Mo8FeO10 [I41md, No. 109] / ML-r2SCAN meta-GGA / formation energy: -1.6 eV per atom
Sr0.5Ca0.5ZrO3/K0.5Na0.5NbO3 interface grown on LaAl0.75Ga0.25O3(001) / an ML model of a dielectric-dependent hybrid + SOC (remark: this method failed a lab check) / electron barrier from the first layer into the second: -2.5 eV